Estimates for ideal, clean interfaces

## ScAlO3 (001) [Pnma]/CdSe (10-10) [P63mc] interface
ML-predicted r²SCAN+rVV10 results
ideal work of separation: 0.54 J m⁻²

## Fm-3m NiO(100) on I4/mmm Sr2ZnN2(001)
ML-predicted r²SCAN+rVV10 results
ideal work of separation: 0.94 J m⁻²